Neural-network predictions:

amorphous In68Sn24Si8 oxide was studied in ML-r2SCAN with HSE06's shift (remark: a learned potential made the glass; this method failed a lab check), where its estimated Tauc gap equals 2.27 eV.
amorphous Hf55Al39Zr6 oxide was studied in ML-r2SCAN with HSE06's shift (remark: a learned potential made the glass; this method failed a lab check), where its estimated Tauc gap equals 5.58 eV.
non-crystalline (Ta2O5)0.681(SiO2)0.319 was studied in ML-r2SCAN with HSE06's shift (remark: a learned potential made the glass; this method failed a lab check), where its estimated Tauc gap equals 4.80 eV.
Within ML-r2SCAN with HSE06's shift, amorphous Mo72Lu28 oxynitride with 16% N (remark: a learned potential made the glass; this method failed a lab check) is found to have an estimated Tauc gap of 3.58 eV.
Within ML-r2SCAN with HSE06's shift, non-crystalline Ge48Se44S8 (at.%) (remark: a learned potential made the glass; this method failed a lab check) is found to have an estimated Tauc gap of 0.95 eV.
amorphous Ga39Al27Zn24Lu10 oxide was studied in ML-r2SCAN with HSE06's shift (remark: a learned potential made the glass; this method failed a lab check), where its estimated Tauc gap equals 3.66 eV.
non-crystalline Ga18Ge51S31 (at.%) was studied in ML-r2SCAN with HSE06's shift (remark: a learned potential made the glass; this method failed a lab check), where its estimated Tauc gap equals 0.77 eV.
non-crystalline Ti38Sn6Ge45Si11 (at.%) was studied in ML-r2SCAN with HSE06's shift (remark: a learned potential made the glass; this method failed a lab check), where its estimated Tauc gap equals 2.08 eV.